Surrogate-model predictions

We ran ML-estimated r²SCAN+rVV10 on Fe (110) deposited on BaSrTi2O6 (100) [perovskite (110)] (remark: this method failed a lab check: work of separation) and found that its interface separation energy is 1.59 J m⁻².
We ran ML-estimated r²SCAN+rVV10 on PrCd (110) deposited on Na (100) and found that its interface separation energy is 0.78 J m⁻².
When Ti3AlC (100) deposited on Si (100) is calculated with ML-estimated r²SCAN+rVV10 (remark: this method failed a lab check: work of separation), the interface separation energy is 2.73 J m⁻².
When TiGe2 (001) deposited on SrCaSn (001) is calculated with ML-estimated r²SCAN+rVV10 (remark: this method failed a lab check: work of separation), the interface separation energy is 1.5 J m⁻².
We ran ML-estimated r²SCAN+rVV10 on WN (0001) deposited on monoclinic HfZrO4 (10-2) [ferroelectric hafnia (210)] (remark: this method failed a lab check: work of separation) and found that its interface separation energy is 2.02 J m⁻².
We ran ML-estimated r²SCAN+rVV10 on Er (0001) deposited on Cu3Al (100) and found that its interface separation energy is 3.14 J m⁻².
When TiO (201) deposited on NaCl (110) is calculated with ML-estimated r²SCAN+rVV10 (remark: this method failed a lab check: work of separation), the interface separation energy is 0.68 J m⁻².
When Mo3Si (100) deposited on YB2 (10-11) is calculated with ML-estimated r²SCAN+rVV10, the interface separation energy is 4.18 J m⁻².
When Rb2Te (110) deposited on Zn2SnO4 (010) [spinel (110)] is calculated with ML-estimated r²SCAN+rVV10, the interface separation energy is 0.96 J m⁻².
We ran ML-estimated r²SCAN+rVV10 on NbP (103) deposited on BaS (100) (remark: this method failed a lab check: work of separation) and found that its interface separation energy is 0.64 J m⁻².
When FeRh (111) deposited on IrO2 (100) is calculated with ML-estimated r²SCAN+rVV10, the interface separation energy is 4.1 J m⁻².
We ran ML-estimated r²SCAN+rVV10 on IrO2 (100) deposited on FeAl6 (100) and found that its interface separation energy is 4.66 J m⁻².
When Bi (0001) deposited on Ga4GeO8 (20-1) is calculated with ML-estimated r²SCAN+rVV10 (remark: this method failed a lab check: work of separation), the interface separation energy is 0.43 J m⁻².
When Pm-3m VRh3(110) on P42/mnm MgF2(110) is calculated with ML-estimated r²SCAN+rVV10 (remark: this method failed a lab check: work of separation), the interface separation energy is 0.85 J m⁻².
When Pm-3m ThTe(110) on Cmcm InBr(010) is calculated with ML-estimated r²SCAN+rVV10 (remark: this method failed a lab check: work of separation), the interface separation energy is 0.77 J m⁻².
When Pm-3m TbMg(111) on Fm-3m Mg2Sn(111) is calculated with ML-estimated r²SCAN+rVV10 (remark: this method failed a lab check: work of separation), the interface separation energy is 1.53 J m⁻².
When TiRu (100) deposited on BiSe2 (100) is calculated with ML-estimated r²SCAN+rVV10 (remark: this method failed a lab check: work of separation), the interface separation energy is 3.44 J m⁻².
When Ce (001) in contact with monoclinic tungsten trioxide-type WO3 (−101) is calculated with ML-estimated r²SCAN+rVV10 (remark: this method failed a lab check: a work of adhesion's change between two substrates), the work of interfacial separation per unit area is 2.13 J m⁻².
When Cu (110) deposited on CaIn2P2 (0001) is calculated with ML-estimated r²SCAN+rVV10 (remark: this method failed a lab check: work of separation), the interface separation energy is 2.35 J m⁻².
We ran ML-estimated r²SCAN+rVV10 on CdCl2 (0001) deposited on CaMgC2O6 (10-14) and found that its interface separation energy is 0.21 J m⁻².
We ran ML-estimated r²SCAN+rVV10 on TmIn3 (100) deposited on TiRu (110) and found that its interface separation energy is 3.1 J m⁻².
When Ti (10-10) deposited on Sn2S3 (001) is calculated with ML-estimated r²SCAN+rVV10 (remark: this method failed a lab check: work of separation), the interface separation energy is 4.15 J m⁻².
We ran ML-estimated r²SCAN+rVV10 on NaInS2 (10-11) deposited on TlErS2 (0001) and found that its interface separation energy is 0.43 J m⁻².
We ran ML-estimated r²SCAN+rVV10 on Cmc21 Bi2GeO5(100) on Ibam SiS2(110) and found that its interface separation energy is 0.22 J m⁻².